1. Sr3Ga2O6 [#139], Si_Ga, in the growth that favours it most: ML-r²SCAN with HSE06 band edges (remark: further charges may be stable) formation energy with Fermi level in mid gap 0.55 eV
2. MgNH [#175], O_H, in the growth that favours it most: ML-r²SCAN with HSE06 band edges (remark: further charges may be stable) formation energy with Fermi level in mid gap 2.81 eV
3. BaCaF4 [Cmc21], interstitial Ag, in the growth that favours it most: ML-r²SCAN with HSE06 band edges (remark: further charges may be stable) formation energy with Fermi level in mid gap 1.76 eV
4. AlN [#216], Ga_Al, in the growth that favours it most: ML-r²SCAN with HSE06 band edges (remark: further charges may be stable) formation energy with Fermi level in mid gap 0.36 eV
5. Sr6SeS5 [#12], Fe_Sr, in the growth that favours it most: ML-r²SCAN+rVV10 with HSE06 band edges (remark: further charges may be stable) formation energy with Fermi level in mid gap 1.49 eV
6. ordered Mg0.5Zn0.5Se [#160], Sb_Se, in the growth that favours it most: ML-r²SCAN+rVV10 with HSE06 band edges (remark: further charges may be stable) formation energy with Fermi level in mid gap 1.41 eV
7. MgO2 [#139], Br_O: an ML model of the study of a defect (r²SCAN, against HSE06's band edges) (remark: further charges may be stable) defect's formation energy in mid-gap, under the growth that favours it 3.81 eV
8. GeS [Pnma], Cr on Ge's site: an ML model of the study of a defect (r²SCAN+rVV10, against HSE06's band edges) (remark: further charges may be stable) defect's formation energy in mid-gap, under the growth that favours it 1.30 eV